Machine-learning estimates, not calculations

monoclinic ZrO2 [P21/c], Fe on Zr's site next to Nb on Zr's site
functional: ML-predicted HSE06
remark: shallow levels aren't counted
double acceptor level (1−/2−) above Ev: 4.24 eV

α-Al2O3, defect pair of a tin-for-aluminum substitution and a tantalum-for-aluminum substitution
functional: ML-estimated HSE06
remark: shallow levels aren't counted
acceptor level (0/1−) above Ev: 6.42 eV

Cu2O [Pn-3m], defect pair of a magnesium-for-copper substitution and a silicon-for-copper substitution
functional: surrogate HSE06
remark: shallow levels aren't counted
transition level (2+/0) above Ev: 1.02 eV

InGaZnO4 [P2/m], defect pair of a tin-for-gallium substitution and interstitial chromium, ordered arrangement of the alloy atoms
functional: ML-estimated HSE06
remark: shallow levels aren't counted
double donor level (2+/1+) above Ev: 2.3 eV

wurtzite ZnO [P63mc], Sc on Zn's site next to Te on O's site
functional: ML-HSE06
remark: shallow levels aren't counted
double donor level (2+/1+) above Ev: 0.09 eV

monoclinic HfO2, defect pair of a silicon-for-oxygen substitution and interstitial fluorine
functional: ML-HSE06
remark: shallow levels aren't counted
transition level (1−/3−) above Ev: 4.02 eV

tetragonal GeO2, defect pair of a nitrogen-for-oxygen substitution and interstitial lithium
functional: ML-HSE06
remark: shallow levels aren't counted
transition level (4+/1+) above Ev: 0.17 eV

4H-SiC, defect pair of a boron-for-silicon substitution and interstitial chlorine
functional: estimated HSE06
remark: shallow levels aren't counted
donor level (1+/0) above Ev: 0.03 eV

monoclinic Ga2O3, defect pair of the gallium vacancy and interstitial chromium
functional: surrogate HSE06
remark: shallow levels aren't counted
acceptor level (0/1−) above Ev: 2.22 eV

CuAu-I ordered InGaAs2 [P-4m2], defect pair of a carbon-for-gallium substitution and interstitial lithium, ordered arrangement of the alloy atoms
functional: ML-HSE06
remark: shallow levels aren't counted
transition level (2+/0) above Ev: 0.52 eV

cubic ZnSe, defect pair of a fluorine-for-selenium substitution and interstitial carbon
functional: ML-estimated HSE06
remark: shallow levels aren't counted
acceptor level (0/1−) above Ev: 2.22 eV

Ge-I, defect pair of a substitutional gallium atom and a substitutional zinc atom
functional: ML-HSE06
remark: shallow levels aren't counted
double acceptor level (1−/2−) above Ev: 0.27 eV

wurtzite GaN [P63mc], vacancy of Ga next to interstitial Be
functional: surrogate HSE06
remark: shallow levels aren't counted
donor level (1+/0) above Ev: 0.61 eV

rhombohedral LaAlO3, defect pair of an indium-for-aluminum substitution and an antimony-for-lanthanum substitution
functional: ML-estimated HSE06
remark: shallow levels aren't counted
transition level (2+/0) above Ev: 3.11 eV

zincblende AlAs, defect pair of a niobium-for-aluminum substitution and interstitial manganese
functional: estimated HSE06
remark: shallow levels aren't counted
double donor level (2+/1+) above Ev: 0.57 eV

alpha-SnO, defect pair of a gallium-for-tin substitution and a germanium-for-tin substitution
functional: ML-predicted HSE06
remark: shallow levels aren't counted
acceptor level (0/1−) above Ev: 0.25 eV

HfZrO4 [Pc], defect pair of a lanthanum-for-hafnium substitution and a rhenium-for-zirconium substitution, ordered arrangement of the alloy atoms
functional: ML-estimated HSE06
remark: shallow levels aren't counted
acceptor level (0/1−) above Ev: 3.77 eV

α-quartz SiO2, defect pair of a lithium-for-silicon substitution and an antimony-for-silicon substitution
functional: surrogate HSE06
remark: shallow levels aren't counted
donor level (1+/0) above Ev: 1.28 eV

tungstenite (WS2) [P63/mmc], defect pair of a titanium-for-tungsten substitution and the sulfur vacancy
functional: ML-predicted HSE06
remark: shallow levels aren't counted
acceptor level (0/1−) above Ev: 0.18 eV

diamond cubic Si, defect pair of interstitial chlorine and interstitial fluorine
functional: ML-HSE06
remark: shallow levels aren't counted
transition level (2+/0) above Ev: 0.22 eV

zincblende GaSb [F-43m], defect pair of a rhenium-for-gallium substitution and the antimony vacancy
functional: ML-estimated HSE06
remark: shallow levels aren't counted
donor level (1+/0) above Ev: 0.31 eV

c-In2O3, defect pair of an iron-for-indium substitution and a silicon-for-indium substitution
functional: surrogate HSE06
remark: shallow levels aren't counted
donor level (1+/0) above Ev: 2.13 eV

HfSiO4 [I41/amd], Ga on Si's site next to Ti on Hf's site
functional: ML-estimated HSE06
remark: shallow levels aren't counted
triple acceptor level (2−/3−) above Ev: 6.76 eV

cubic diamond (C), defect pair of a substitutional bromine atom and a substitutional phosphorus atom
functional: ML-HSE06
remark: shallow levels aren't counted
donor level (1+/0) above Ev: 2.68 eV